Estimates, from a fitted model

For each compound: ML-estimated θ_D [kelvin]; ML-estimated energy of formation [eV per atom]
Au₂CeMn₉, 300 -0.16
orthorhombic Zn₃AgAs₂ (Pnma), 250 -0.24
In0.04Sn0.96, 180 -0.03
SbMoRh, 280 -0.25
Pd₃CoC, 280 0.04
CoAlTa₄, 320 -0.23
CuSi, 430 -0.04
Lu₂Fe₃N₅, 410 -0.9
ZnNbSe₂, 250 -0.9
La2ZnRuO6, 370 -2.7
AuNiRbO₂, 190 -1.0
Fe2RuGe0.98Sn0.02, 390 -0.16
orthorhombic Y₂Ge₅Rh₃ (Ibam), 320 -0.8
Pd₂TiGe₂, 280 -0.56
Er4Ir2O, 210 -1.4
Au₃Ga₇Sc, 250 -0.36